Learned estimates of DFT results for real and hypothetical materials (not calculations):

formula & space group & theory & sub-bandgap reflectance \\
\hline
CCl$_2$ & R$\bar{3}$m, #166 & ML-HSE & 0.0670 \\
K$_6$MnSiTe$_6$ & Aem2, #39 & ML-r²SCAN+rVV10 and HSE06 & 0.122 \\
As$_2$AuGaO$_8$ & C2/m, #12 & ML-HSE & 0.096 \\
F$_4$LiZn & P2$_1$/c, #14 & ML-HSE & 0.098 \\
Cu$_2$F$_8$Sr & I422, #97 & ML-r²SCAN & 0.0496 \\
CoIrF6 & R-3 & ML-HSE & 0.0644 \\
Br$_4$K$_6$O & R$\bar{3}$c, #167 & ML-HSE & 0.0514 \\
BeZn4Po5 & I-4 & ML-r²SCAN and r²SCAN+rVV10 & 0.279 \\
Ca3HoGaN4 & P-1 & ML-r²SCAN & 0.172 \\
Ac$_3$AlS$_7$V & P6$_3$, #173 & ML-HSE & 0.170 \\
Li$_3$Ni$_2$O$_6$Sb & C2/m, #12 & ML-HSE & 0.098 \\
Pr$_2$S$_2$Se & P$\bar{3}$m1, #164 & ML-r²SCAN & 0.193 \\
LiO$_6$TaU & P$\bar{1}$, #2 & ML-HSE & 0.102 \\
NiO$_6$Os$_2$ & R3, #146 & ML-HSE & 0.310 \\
BrCsO$_6$W & P312, #149 & ML-r²SCAN & 0.083 \\
CdInSSb & R3m, #160 & ML-HSE & 0.242 \\
K$_2$NiTe$_2$ & Immm, #71 & ML-r²SCAN and r²SCAN+rVV10 & 0.195 \\
silver metasilicate & Imm2, #44 & ML-r²SCAN & 0.121 \\
cubic magnesium nitride & - & ML-r²SCAN & 0.142 \\
NaZrF6 & R-3 & ML-r²SCAN and HSE06 & 0.0315 \\
LuO$_8$Pr$_7$S$_4$ & C2/c, #15 & ML-r²SCAN & 0.150 \\
SrYFe2BiSe7 & P-1 & ML-r²SCAN+U and HSE06 & 0.228 \\
Au$_2$GeS$_3$ & Cmc2$_1$, #36 & ML-r²SCAN & 0.202 \\
Li2YBiS4 & P2/m & ML-HSE & 0.193 \\